| Compound | Space group | System | Theory | Remark | Result |
|---|---|---|---|---|---|
| Ni2Ti3Zn | P4/mmm | - | ML-r²SCAN | - | ΔEf -0.30 eV per atom |
| GdO8TlW2 | C2/c | - | ML-r²SCAN | without LO-TO splitting | maximum zone-center phonon frequency (no LO-TO splitting) 924 cm⁻¹ |
| bilayer CaSe | - | - | ML-r2SCAN+rVV10 | this method failed a lab check | separation energy per unit area 0.304 J/m2 |
| monolayer MoTe2 on Pt(111) | - | - | ML-r2SCAN+rVV10 | - | unrelaxed interfacial cleavage energy 1.41 J/m2 |
| Os(0001) on ZnF2(110) (rutile structure) | - | - | ML-r2SCAN+rVV10 | this method failed a lab check | interface separation energy 0.83 J/m2 |
| Cr3KO9Si2 | P63/mmc | point defect H_i | an ML model of the study of a defect (r2SCAN, against HSE06's band edges) | further charges may be stable | defect formation energy for a midgap Fermi level, minimized over the allowed atomic chemical potentials 1.44 eV |
| Ag2Hf3IrZn3 | P2 | - | ML-r²SCAN | - | estimated band gap 0.00 eV |
| Ca5Mn8O23Sr3 | Pm | - | ML-r2SCAN+U | - | ΔEf -2.55 eV per atom |
| amorphous Sn7Ge6Te87 | - | - | ML-r2SCAN with HSE06's shift | a learned potential made the glass; this method failed a lab check | estimated optical band gap Eg from the Tauc plot 0.36 eV |
| SrPd2(110)/MgF2(110) | - | - | ML-r2SCAN+rVV10 | this method failed a lab check | work of separation per unit area 0.82 J/m2 |
| Y6SbTe5 | C2/m | - | ML-HSE06 | - | estimated band gap 0.00 eV |
| C12H8O4 | C222 | - | ML-r²SCAN | without LO-TO splitting | maximum zone-center phonon frequency (no LO-TO splitting) 3249 cm⁻¹ |
| ScSn | P2/m | - | ML-r2SCAN, quasi-harmonic to first order | - | direction-averaged linear expansion coefficient αL(300 K) computed with the r2SCAN functional 12.1 ppm/K |
| monoclinic MoO2(010)/BeO(11-20) interface | - | - | ML-r2SCAN+rVV10 with HSE06 band edges | this method failed a lab check | Schottky barrier Φn 5.58 eV |
| Cl8Cu3 | P21/c | - | ML-HSE06 | - | high-frequency dielectric constant 4.45 |
| Al3Pt2Si | Pmma | - | ML-r²SCAN | - | compression modulus 152 GPa |
| Ca3BiN(100)/Cs2HgO2(001) heterostructure | - | - | ML-r2SCAN+rVV10 with HSE06 band edges | - | valence band step from Cs2HgO2 to Ca3BiN 3.50 eV |
| TlP | Fm-3m | - | ML-r2SCAN, quasi-harmonic to first order | - | direction-averaged linear expansion coefficient αL(300 K) computed with the r2SCAN functional 24.8 ppm/K |
| monolayer GeS/Ni(100) interface | - | - | ML-r2SCAN+rVV10 with HSE06 band edges | this method failed a lab check | Schottky barrier Φn 0.88 eV |
| Ge3S8Se4Zr15 | Immm | - | ML-r²SCAN | - | estimated band gap 0.00 eV |
| Tl4Zr3Te8 | R-3 | - | ML-r2SCAN+rVV10 | - | shear modulus G 17.4 GPa |
| YCuTeS | P21/c | interstitial H | ML-r2SCAN with HSE06 band edges | further charges may be stable | (+1/0) defect level above the top of the valence band 0.42 eV |
| B2InNbO6 | Pmn21 | - | ML-r2SCAN+rVV10 | - | shear modulus G 24.1 GPa |
| KPrSe4Si | P21 | - | ML-r2SCAN+rVV10 | - | valence-band hole effective mass 0.90 m₀ |